Predictions of a model fitted to DFT for materials that may not exist:

[ML-HSE] barium manganese tantalum oxide BaMnTa2O8 in P-3: predicted energy gap = 3.92 eV
[ML-HSE] Ba2 Ca1 Sb4 Sr1 Zn2 in R-3: predicted energy gap = 0.60 eV
[ML-HSE] C16H19NO3 in P-1: predicted energy gap = 3.89 eV
[ML-HSE] copper magnesium titanium selenide Cu2MgTiSe4 in I-42m: predicted energy gap = 1.65 eV
[ML-HSE] gallium selenide Ga2Se5 in Pnnm: predicted energy gap = 1.97 eV
[ML-HSE06 with spin-orbit coupling] niobium vanadium silicide Nb2V3Si4 in Fd-3m: predicted energy gap = 0.00 eV
[ML-HSE] Br4 Cl8 Li9 Rb3 in Cmcm: predicted energy gap = 6.20 eV
[ML-HSE] Rb3TiCl6 in C2/c: predicted energy gap = 2.80 eV
[ML-HSE] La2YIn3Se6 in C2/m: predicted energy gap = 1.27 eV
[ML-HSE] yttrium cerium oxide Y2CeO5 in Pnma: predicted energy gap = 3.64 eV
[ML-HSE] cesium sodium chromium hydride Cs2NaCrH6 in Fm-3m: predicted energy gap = 4.63 eV
[ML-HSE] Cd2 I2 Te1 in P6_3/mmc: predicted energy gap = 1.96 eV
[ML-DD-r2SCANH with spin-orbit coupling] barium niobium nitride BaNb2N4 in Cc: predicted energy gap = 3.70 eV
[ML-HSE] sodium dysprosium cadmium selenide NaDyCdSe3 in Cmcm (remark: 4f levels left out): predicted energy gap = 2.78 eV
[ML-GW (G0W0@r2SCAN)] ordered Mg0.75Hg0.25S in P-4m2: predicted energy gap = 3.38 eV
[ML-HSE] InAs2Te in P4/mmm: predicted energy gap = 0.00 eV
[ML-HSE] rubidium lead copper oxide Rb2PbCuO4 in C2/m: predicted energy gap = 2.16 eV
[ML-HSE] C2H8N4O4S2 in Cm: predicted energy gap = 5.06 eV
[ML-HSE] O1 P1 in P2_1/c: predicted energy gap = 2.23 eV
[ML-HSE] C12H10Li2O6As2 in C2/c: predicted energy gap = 4.12 eV
[ML-HSE] potassium scandium tungsten oxide KScW2O8 in C2/c: predicted energy gap = 4.95 eV
[ML-HSE] Nb2Al2FeRe2O11 in P4/mmm: predicted energy gap = 1.12 eV
[ML-HSE] B2 F2 O7 P2 in C2: predicted energy gap = 9.20 eV
[ML-HSE] O12 Te2 Tm5 in C2/m (remark: 4f levels left out): predicted energy gap = 0.25 eV